A fitted model's guesses for possibly hypothetical materials (not first-principles results):

At the ML-r2SCAN, quasi-harmonic to first order level, Y4GeS4 (space group C2/m) shows a mean linear thermal expansion coefficient at room temperature from r2SCAN of 10.7 ppm/°C.

According to ML-r²SCAN, GaCu7Sb8 (space group Fm-3m) has an average linear thermal expansion coefficient at room temperature of 18.0 ppm/°C.

According to ML-r2SCAN, quasi-harmonic to first order, OsSi4P4 (space group P1) has a mean linear thermal expansion coefficient at room temperature from r2SCAN of 4.5 ppm/°C.

At the ML-r2SCAN, quasi-harmonic to first order level, PbO3 (lead oxide) (space group Aea2, no. 41) shows a mean linear thermal expansion coefficient at room temperature from r2SCAN of 12.5 ppm/°C.

According to ML-r2SCAN, quasi-harmonic to first order, Nb2Sc6Ge3S8 (space group Cmcm, no. 63) has a mean linear thermal expansion coefficient at room temperature from r2SCAN of 10.5 ppm/°C.

At the ML-r²SCAN level, GeV4Te8 (space group F-43m, no. 216) shows an average linear thermal expansion coefficient at room temperature of 13.2 ppm/°C.

According to ML-r²SCAN, Sn3Al (space group P-4m2) has an average linear thermal expansion coefficient at room temperature of 6.3 ppm/°C.

According to ML-r2SCAN, quasi-harmonic to first order, Hf2Ti2Zn4SiSn (space group I4/mmm, no. 139) has a mean linear thermal expansion coefficient at room temperature from r2SCAN of 11.0 ppm/°C.